Estimates for ideal, clean interfaces

Calculations on P6₃/mmc ruthenium(0001) grown on P-3m1 actinium oxide (0001) with estimated r2SCAN+rVV10 (remark: this method failed a lab check: work of separation) yield an interfacial work of separation of 1.67 J m-2. With estimated r2SCAN+rVV10, we obtain for P4/nmm SrHCl(001) on F-43m InSb(100) an interfacial work of separation of 0.2 J m-2. With estimated r2SCAN+rVV10, we obtain for R-3 Y₆WO₁₂(10-11) grown on R-3c aluminum fluoride (0001) an interfacial work of separation of 2.08 J m-2. With estimated r2SCAN+rVV10, we obtain for Pm-3m SmRh(110) on Fm-3m K2PtCl6(110) (remark: this method failed a lab check: work of separation) an interfacial work of separation of 1.69 J m-2. Calculations on P6₃/mmc dysprosium(0001) grown on Im-3m tantalum(111) with estimated r2SCAN+rVV10 yield an interfacial work of separation of 3.45 J m-2. Calculations on Im-3m molybdenum(110) grown on P6₃/mmc sodium arsenide (0001) with estimated r2SCAN+rVV10 (remark: this method failed a lab check: work of separation) yield an interfacial work of separation of 1.32 J m-2. Calculations on Be(0001) on SiO2(0001) (quartz structure) with estimated r2SCAN+rVV10 (remark: this method failed a lab check: a work of adhesion's change between two substrates) yield an interfacial work of separation of 0.15 J m-2. With estimated r2SCAN+rVV10, we obtain for Fm-3m scandium monoselenide (100) grown on Pnnm iron diphosphide (101) (remark: this method failed a lab check: work of separation) an interfacial work of separation of 2.17 J m-2. With estimated r2SCAN+rVV10, we obtain for P-62m tantalum nitride (10-10) grown on Fm-3m zirconium dodecaboride (111) an interfacial work of separation of 5.16 J m-2. Calculations on P4/mmm platinum manganese (001) grown on P4/mmm BaNb₄O₆(001) with estimated r2SCAN+rVV10 yield an interfacial work of separation of 2.5 J m-2. Calculations on R-3m Ba₃As₂O₈(01-12) grown on Fm-3m lithium bromide (100) with estimated r2SCAN+rVV10 yield an interfacial work of separation of 0.71 J m-2. Calculations on P2/c zinc tungstate (110) grown on F-43m boron nitride (110) with estimated r2SCAN+rVV10 yield an interfacial work of separation of 0.85 J m-2. Calculations on Pm-3m strontium titanate (100) grown on R-3m strontium cyanamide (01-12) with estimated r2SCAN+rVV10 yield an interfacial work of separation of 1.05 J m-2. With estimated r2SCAN+rVV10, we obtain for P4₁2₁2 Ti₅Si₄(001) grown on I4/m Nb₄N₅(100) an interfacial work of separation of 2.98 J m-2. Calculations on I4₁/amd titanium dioxide (101) grown on Pnma germanium monosulfide (100) with estimated r2SCAN+rVV10 yield an interfacial work of separation of 0.34 J m-2. Calculations on Im-3m tantalum(110) grown on Pna2₁ bismuth indate (010) with estimated r2SCAN+rVV10 (remark: this method failed a lab check: work of separation) yield an interfacial work of separation of 3.89 J m-2. Calculations on C2/m tantalum diantimonide (10-1) grown on Fm-3m rhodium(100) with estimated r2SCAN+rVV10 yield an interfacial work of separation of 3.02 J m-2. Calculations on Fm-3m yttrium dihydride (110) grown on Pmn2₁ tungsten ditelluride (001) with estimated r2SCAN+rVV10 yield an interfacial work of separation of 1.18 J m-2. Calculations on Pm-3m LaZn(100) grown on I4/mmm diplatinum silicide (100) with estimated r2SCAN+rVV10 yield an interfacial work of separation of 3.34 J m-2. With estimated r2SCAN+rVV10, we obtain for I4/mmm hafnium dihydride (101) grown on Fd-3m germanium(100) (remark: this method failed a lab check: work of separation) an interfacial work of separation of 2.02 J m-2. Calculations on P63/mmc Ta2AlC(0001) on Fddd RuGa2(001) with estimated r2SCAN+rVV10 (remark: this method failed a lab check: work of separation) yield an interfacial work of separation of 4.72 J m-2. With estimated r2SCAN+rVV10, we obtain for Imm2 copper germanium telluride (121) grown on P4/mmm titanium aluminide (101) an interfacial work of separation of 2 J m-2. Calculations on Fm-3m tantalum carbide (100) grown on Cmcm FeAl₆(111) with estimated r2SCAN+rVV10 yield an interfacial work of separation of 1.88 J m-2. With estimated r2SCAN+rVV10, we obtain for P63/mmc Re(0001) on P63/mmc Ta3AlC2(0001) an interfacial work of separation of 5.61 J m-2. Calculations on barium(110)/zirconia(210) (polar orthorhombic hafnia type) with estimated r2SCAN+rVV10 (remark: this method failed a lab check: a work of adhesion's change between two substrates) yield an interfacial work of separation of 1.26 J m-2. With estimated r2SCAN+rVV10, we obtain for Fm-3m diiridium phosphide (111) grown on Fm-3m platinum(100) an interfacial work of separation of 4.06 J m-2. With estimated r2SCAN+rVV10, we obtain for Cmcm LaRh(001) on Pnnm FeP2(101) (remark: this method failed a lab check: work of separation) an interfacial work of separation of 2.77 J m-2. With estimated r2SCAN+rVV10, we obtain for Pm-3n tungsten(111) grown on R-3m Sb₂Te₂Se(0001) (remark: this method failed a lab check: work of separation) an interfacial work of separation of 3.08 J m-2. With estimated r2SCAN+rVV10, we obtain for I4/mcm rubidium azide (001) grown on Fm-3m lithium selenide (110) an interfacial work of separation of 0.64 J m-2. Calculations on I-42m copper zinc germanium selenide (001) grown on R-3m sodium lutetium sulfide (10-14) with estimated r2SCAN+rVV10 yield an interfacial work of separation of 0.78 J m-2. With estimated r2SCAN+rVV10, we obtain for Ru(0001) on LiNbO3(11−20) (lithium niobate structure) (remark: this method failed a lab check: a work of adhesion's change between two substrates) an interfacial work of separation of 1.52 J m-2. With estimated r2SCAN+rVV10, we obtain for Im-3m sodium(100) grown on Pnma Pt₂Ge₃(100) an interfacial work of separation of 1.4 J m-2.